# Neural-network predictions (not first-principles results)

Calculations on InGaAs2(100) [P-4m2] [zincblende (110)]/RbSmS2(0001) [R-3m] with ML-r²SCAN+rVV10 with HSE06 band edges (remark: 4f levels left out) yield a valence offset (film less substrate) of -0.50 eV.
With an ML model of the study of a defect (r²SCAN, against HSE06's band edges), we obtain for Se_N in disilicon dinitride oxide (Si2ON2) [Cmc2_1] (remark: further charges may be stable) a defect's formation energy in mid-gap, under the growth that favours it of 3.49 eV.
Calculations on Ni(001) deposited on La2SiO5(−101) with ML-r²SCAN+rVV10 (remark: this method failed a lab check) yield a work of separation of 1.37 J/m².
With ML-r²SCAN, we obtain for Ti2Fe10Co9Ag3 [Pca2_1] a shear modulus of 63 GPa.
Calculations on BaSi6 on Si(110), with segregated B with ML-r²SCAN yield an interface energy of 0.53 J/m².
With ML-r²SCAN+rVV10 with HSE06 band edges, we obtain for Pm-3m HoTl(111) on R-3c TeO3(11-20) (remark: this method failed a lab check; 4f levels left out) an electron barrier of -0.35 eV.
With ML-r²SCAN, we obtain for a film of crystalline Zr3Al on Al2O3, with 4.5 interfacial O atoms per nm² (remark: a learned potential made the glass; this method failed a lab check) an effective work function of 3.60 eV.
Calculations on Mg4Ta3W3Au4 [P3] with ML-r²SCAN yield a plasma frequency of 3.46 eV.